Rough figures, taken from calculations and perturbed at random

Crystal, Symmetry, Case, Theory, Remark, Result
α-quartz SiO2, P3221, Sn_Si-V_Si pair, approximate HSE06, Sn_Si–v_Si(-4) may not be converged; Sn_Si–v_Si can rearrange into a lower defect; v_Si(-4) may not be converged, binding energy of the -4 complex 1.09 eV
germanium, -, P on the Ge sublattice and the Ga_Ge substitutional defect on neighbouring sites, approximate HSE06, -, binding energy (positive if they attract) (Ga_Ge(-1) + P_Ge(+1) → Ga_Ge–P_Ge(0)) 0.84 eV
zinc-blende InP, -, P atom occupying an In site paired with substitutional Se on the P sublattice, approximate HSE06, -, association energy for P_In(+1) + Se_P(+1) → P_In–Se_P(+2) 0.24 eV
"Hf0.5Zr0.5O2 in hafnia's polar orthorhombic form, with Hf and Zr in alternate (001) planes", -, nearest-neighbor pair of an O atom at an interstitial site and W replacing a Hf atom, approximate HSE06, -, equilibrium binding energy at mid-gap 1.37 eV